Machine-learning estimates, not calculations

formula, theory, remark, work per unit area to separate the interface into two free surfaces [J/m²]
SrPd2 (100)/Sr2Nb2O7 (010) interface, ML-predicted r2SCAN+rVV10, this method failed a lab check: work of separation, 1
Fm-3m ZrN(100) on I4/mmm ZrAl3(101), ML-predicted r2SCAN+rVV10, -, 2.18
Ta2Si (112)/ZrIr3 (111) interface, ML-predicted r2SCAN+rVV10, -, 5
Fm-3m HfN(100) on Fm-3m Ca(100), ML-predicted r2SCAN+rVV10, -, 0.97
R-3m Ti5Al2C3(0001) on P42/mnm MgH2(100), ML-predicted r2SCAN+rVV10, this method failed a lab check: work of separation, 2.32
LaSF (001)/BaZrO3 (100) interface, ML-predicted r2SCAN+rVV10, -, 1.08
hexagonal GaN (0001)A/MgPSe3 (0001) interface, ML-predicted r2SCAN+rVV10, -, 1.14
Zr (10-11)/OsSb2 (010) interface, ML-predicted r2SCAN+rVV10, this method failed a lab check: work of separation, 3.61